{"formula": "Cu3AsP", "sg": "I4mm", "xc": "ML-r2SCAN", "E_form [eV/atom]": 0.0}
{"formula": "PtGe2 on ZnO(000-1)", "xc": "ML-r2SCAN with HSE06 band edges", "remark": "this method failed a lab check", "electron barrier height [eV]": 0.2}
{"formula": "MgEr/ZnO(10-10)", "xc": "ML-r2SCAN", "areal energy density of the interface [J/m2]": -6.7}
{"formula": "Hg solute in Al at 750 K", "xc": "ML-r2SCAN", "free energy of solute segregation to grain boundaries [eV]": -0.4}